Estimated by a model fitted to DFT

Within estimated r²SCAN+rVV10, the ZrC(100) (Fm-3m)/NbAu₂(10-11) (P6/mmm) interface is found to have a work of separation of 2.6 J/m².

the Sr₂Ru₃O₁₀(10-1) (C2/m)/TiO₂(112) (I4₁/amd) interface was studied in estimated r²SCAN+rVV10 (remark: this method failed a lab check: work of separation), where its work of separation equals 1.2 J/m².

Within estimated r²SCAN+rVV10, Fm-3m ZrB12(100) on I4/mmm Y2BiO2(101) is found to have a work of separation of 1.8 J/m².

Bi(0001)/BaWO₄(001) (scheelite structure) was studied in estimated r²SCAN+rVV10 (remark: this method failed a lab check: a work of adhesion's change between two substrates), where its work of separation equals 0.3 J/m².

the NbPd₃(112) (I4/mmm)/LiO(0001) (P6₃/mmc) interface was studied in estimated r²SCAN+rVV10 (remark: this method failed a lab check: work of separation), where its work of separation equals 1.2 J/m².

Within estimated r²SCAN+rVV10, the PtGe(001) (Pnma)/YGe₃(021) (Cmcm) interface is found to have a work of separation of 1.9 J/m².

the Au(110) (Fm-3m)/BaNbO₃(100) (Pm-3m) interface was studied in estimated r²SCAN+rVV10, where its work of separation equals 1.8 J/m².

Within estimated r²SCAN+rVV10, the Ca₃SnO(110) (Pm-3m)/CdS(110) (F-43m) interface is found to have a work of separation of 1.3 J/m².

Within estimated r²SCAN+rVV10, Ti(0001)/Nb-terminated NbB₂(0001) (aluminium diboride structure) (remark: this method has passed no lab check, and failed one on pairs that react) is found to have a work of separation of 4.9 J/m².

I41md NbP(101) on Pnma SrCO3(001) was studied in estimated r²SCAN+rVV10 (remark: this method failed a lab check: work of separation), where its work of separation equals 0.8 J/m².

Within estimated r²SCAN+rVV10, the TmAu(100) (Pm-3m)/TaN(100) (Fm-3m) interface is found to have a work of separation of 2.6 J/m².

Within estimated r²SCAN+rVV10, Pnma IrGe(011) on Fm-3m Pd(110) is found to have a work of separation of 3.2 J/m².

the Rh₂P(111) (Fm-3m)/Tl₂PtCl₆(111) (Fm-3m) interface was studied in estimated r²SCAN+rVV10 (remark: this method failed a lab check: work of separation), where its work of separation equals 1 J/m².

Pm-3m Ba3SnO(100) on Fd-3m C(100) was studied in estimated r²SCAN+rVV10 (remark: this method failed a lab check: work of separation), where its work of separation equals 2.6 J/m².

Within estimated r²SCAN+rVV10, the LaCd(110) (Pm-3m)/PtTe(0001) (R-3m) interface is found to have a work of separation of 1.7 J/m².

Within estimated r²SCAN+rVV10, the Cu₂CdSnTe₄(001) (I-42m)/LaCuO₂(01-12) (R-3m) interface is found to have a work of separation of 0.6 J/m².

the Ir₃Si(101) (I4/mcm)/BeO(0001)A (P6₃mc) interface was studied in estimated r²SCAN+rVV10 (remark: this method failed a lab check: work of separation), where its work of separation equals 2 J/m².

Pt(001)/CaF₂(110) (fluorite structure) was studied in estimated r²SCAN+rVV10 (remark: this method failed a lab check: a work of adhesion's change between two substrates), where its work of separation equals 0.6 J/m².

Within estimated r²SCAN+rVV10, Pnnm Zr2Se(010) on Pnma SrCaSi(100) (remark: this method failed a lab check: work of separation) is found to have a work of separation of 1.4 J/m².

Within estimated r²SCAN+rVV10, the PtSi(101) (Pnma)/SrMg₂Sb₂(10-11) (P-3m1) interface (remark: this method failed a lab check: work of separation) is found to have a work of separation of 1.2 J/m².

the TiSi(001) (Pnma)/CaMoO₄(112) (I4₁/a) interface was studied in estimated r²SCAN+rVV10 (remark: this method failed a lab check: work of separation), where its work of separation equals 1.3 J/m².

Within estimated r²SCAN+rVV10, the NiB(010) (Cmcm)/Ag(110) (Fm-3m) interface is found to have a work of separation of 2.5 J/m².

the MgO₂H₂(0001) (P-3m1)/KLaTe₂(0001) (R-3m) interface was studied in estimated r²SCAN+rVV10, where its work of separation equals 0.4 J/m².

Within estimated r²SCAN+rVV10, the Y₃Ge₅(001) (Fdd2)/RbGeI₃(110) (Pm-3m) interface (remark: this method failed a lab check: work of separation) is found to have a work of separation of 0.4 J/m².

the C(0001) (P6₃/mmc)/Be(0001) (P6₃/mmc) interface was studied in estimated r²SCAN+rVV10, where its work of separation equals 0.4 J/m².

CoAl(110)/La₂SiO₅(−101) (X1 oxyorthosilicate structure) was studied in estimated r²SCAN+rVV10 (remark: this method failed a lab check: a work of adhesion's change between two substrates), where its work of separation equals 1.3 J/m².

Within estimated r²SCAN+rVV10, the TiSe₂(0001) (P-3m1)/ZrO₂(101) (P4₂/nmc) interface (remark: this method failed a lab check: work of separation) is found to have a work of separation of 0.5 J/m².

the PtTe(0001) (R-3m)/YCu₅(10-10) (P6/mmm) interface was studied in estimated r²SCAN+rVV10, where its work of separation equals 1.8 J/m².

Within estimated r²SCAN+rVV10, the PdTe(10-10) (P6₃/mmc)/LaPd₃(111) (Pm-3m) interface is found to have a work of separation of 1.8 J/m².

Within estimated r²SCAN+rVV10, the TaNi₂(110) (I4/mmm)/V₃Sb(111) (Pm-3n) interface is found to have a work of separation of 4 J/m².

the NdMg₂(110) (Fd-3m)/BaSnO₃(110) (Pm-3m) interface was studied in estimated r²SCAN+rVV10 (remark: this method failed a lab check: work of separation), where its work of separation equals 3.3 J/m².

the CaZn₂As₂(10-11) (P-3m1)/Pr₂O₂S(01-11) (P-3m1) interface was studied in estimated r²SCAN+rVV10, where its work of separation equals 1 J/m².